Machine-learning estimates, not calculations

Within estimated r2SCAN+rVV10, the zirconium dodecaboride (100) (Fm-3m)/thallium chloride (100) (Pm-3m) interface (remark: this method failed a lab check: work of separation) is found to have an ideal work of separation (W_sep) of 0.56 J/m^2.